Machine-learning estimates, not calculations

{"formula": "tetragonal chromium dioxide (110) on a rhombohedral diyttrium carbide (0001) substrate", "xc": "estimated r2SCAN+rVV10", "work of separation [J/m²]": 4.77}
{"formula": "cubic HfIr3(110) on a tungsten(111) [Im-3m] substrate", "xc": "estimated r2SCAN+rVV10", "work of separation [J/m²]": 6.66}
{"formula": "cubic strontium chloride (111) on a rhombohedral RbLaSe2(10-14) substrate", "xc": "estimated r2SCAN+rVV10", "work of separation [J/m²]": 0.35}
{"formula": "Fm-3m TaN(100) on Fm-3m ThN(111)", "xc": "estimated r2SCAN+rVV10", "work of separation [J/m²]": 2.71}